All results below come from a machine-learned surrogate that estimates what the named method would give; none is a calculation or measurement. Some random noise has been added.

In estimated HSE06, the binding energy Eb for neutral pair from neutral constituents (> 0 is attractive) associated with the rhenium-sodium pair (Re_La–Na_i) in A-lanthanum oxide is 1.9 eV.
The estimated HSE06 number for the binding energy (positive if they attract) (between neutral defects) of Cd on Sn's site next to Sr on Sn's site in alpha-SnO (P4/nmm) is about 1.0 eV.
At the estimated HSE06 level, the Eb (> 0 is attractive) for neutral pair from neutral constituents for bismuth on the cerium site complexed with the oxygen self-interstitial in fluorite ceria is 1.8 eV.
For Zn_{i}-Bi_{S} in cubic zinc sulfide, we find the estimated HSE06 binding energy Eb for neutral pair from neutral constituents (isolated defects minus complex) to be about 3.5 eV.
Our estimated HSE06 estimate of the binding energy (positive if they attract) (between neutral defects) for the complex formed by molybdenum incorporated on the gallium sublattice and chlorine incorporated on the phosphorus sublattice (MoGa–ClP) in zinc-blende GaP (F-43m, #216) is 0.4 eV.
If you need the pair binding energy (positive means attraction) for neutral defects for S on Se's site next to interstitial Cu in zinc-blende ZnSe (F-43m), estimated HSE06 gives 0.34 eV.
The E_bind (energy released on pairing) for neutral defects obtained with estimated HSE06 for B on Zr's site next to Be on Zr's site in monoclinic ZrO2 (P21/c) is -0.9 eV.
Note that the estimated HSE06 pairing energy (energy released on pairing) for neutral defects for a Cr interstitial defect paired with a substitutional Ag impurity at the B site (Cr_i–Ag_B) in h-boron nitride (P63/mmc, No. 194) is 6.1 eV.
We report the estimated HSE06 neutral-pair binding energy (positive when the pair is more stable than its separate neutral parts) for an adsorbed vanadium atom paired with the O adatom at nearest-neighbour distance in ML WSe2 as 3.51 eV.
The E<sub>bind</sub> for neutral pair from neutral constituents (> 0 is attractive) for a pair made of a missing O atom and Li at an interstitial site in cubic scandia (Ia-3), according to estimated HSE06, is 0.5 eV.
We consider interstitial Pd next to interstitial Pt in CaF2 (Fm-3m), for which the estimated HSE06 complex binding energy for neutral pair from neutral constituents (positive = bound) is about 1.96 eV.
Note that the estimated HSE06 binding energy (positive if they attract) (between neutral defects) for Cd_N-Hf_Si in disilicon dinitride oxide (Cmc21, No. 36) is 1.7 eV.
According to estimated HSE06, the binding energy (positive if they attract) (between neutral defects) for the hydrogen-gold pair (H(i)–Au(i)) in HfZrO4 (hafnium zirconate) (No. 7, alloy in an ordered configuration) equals 3.0 eV.
What does estimated HSE06 give for the E_bind (> 0 is attractive) for neutral defects of Sr(Zn)–Nb(i) in zinc blende ZnSe? 0.5 eV.
We report the estimated HSE06 association energy (energy released on pairing, with all species neutral) for Si substituting for Mo directly beside one Y atom in place of a host Mo atom in ML MoSe2 as 0.82 eV.
Estimated HSE06 puts the binding energy (positive if they attract) (between neutral defects) for the (H_P–Hf_i) defect complex in zincblende indium phosphide (F-43m) at about 2.28 eV.
For a pair made of a N substitutional on O and a N substitutional on O (N_O–N_O) in baddeleyite (zirconia), estimated HSE06 gives the binding energy of the complex (neutral defects, energy cost of separating the pair) as -0.3 eV.
In estimated HSE06, the binding energy (positive if they attract) (between neutral defects) associated with the B–Cu complex (B_In–Cu_i) in InP is about 0.5 eV.
